Approximate values from a learned model for real and hypothetical materials:

| formula | symmetry | case | theory | Em [eV] |
|---|---|---|---|---|
| ScZrAl | I4mm | interstitial Sc (Sc_{i}) diffusion, path: the easiest | ML-r2SCAN on a learned potential's paths | 0.36 |
| Ba3InSi | C2/m | In vacancy migration, path: the easiest | ML-r2SCAN on a learned potential's paths | 1.20 |